SrPt4Si12 (R3m)
functional: ML-r²SCAN
plasma frequency: 3.20 eV

CuSbS₂(001) deposited on YOF(011̄2), coincidence cell 2
functional: ML-r2SCAN+rVV10 with HSE06 band edges
valence offset (film less substrate): 2.64 eV

Ce₂O₁₁Ru₃Sr (Pn3̄), neutral oxygen monovacancy, O-rich
functional: ML-r²SCAN
defect formation energy: 3.48 eV

C₈H₁₀MnBr₄O₆S₂ (P1̄)
functional: ML-r2SCAN+rVV10 and HSE06
static permittivity: 4.56